Estimates, from a fitted model

Summary
N2Ni7O12
ML-estimated low-frequency dielectric constant: 9
IIRC the ML-estimated dielectric constant of lithium molybdenum oxide (Li2Mo2O7) is around 7.3.
sodium niobium cadmium oxide (NaNbCdO4) possesses an ML-estimated ε_0 of 17.4.
Answer: the room-temperature ML-estimated static permittivity of Cl9CrH3Na3 is 5.2.
material=Cd3PBrO4, property=ML-estimated static relative permittivity, value=15.7
The ML-estimated static dielectric constant of manganese scandium oxide (MnSc2O4) is generally given as 20.1.
The material of interest, strontium titanium ruthenium sulfide (Sr4TiRu3S12) (R-3m, rhombohedral), has an ML-estimated static relative permittivity of 20.1.